Calculated results with some random noise added

m-HfO2, Cu interstitial beside Si at a Hf site
functional: approximate HSE06
transition level below conduction band (0/-1): 1.47 eV

HfZrO4 (Pc), Al in place of one Zr atom, an ordered alloy
functional: approximate HSE06
remark: the host may rearrange around Al_Zr(+1)
E_C − ε(+1/0): 5.44 eV

cubic Sc2O3 (Ia-3), Mg on Sc's site next to a vacancy of Sc
functional: approximate HSE06
remark: Mg_Sc–v_Sc(+2) can rearrange into a lower defect; the host may rearrange around Mg_Sc–v_Sc(+2); Mg_Sc–v_Sc(+1) can rearrange into a lower defect; the host may rearrange around Mg_Sc–v_Sc(+1)
+2/+1 transition level relative to the CBM (downward): 4.96 eV

corundum (Al2O3), nearest-neighbor pair of a nitrogen atom occupying an oxygen site and a Ge_Al substitution
functional: approximate HSE06
0/-2 thermodynamic level below the CBM: 1.14 eV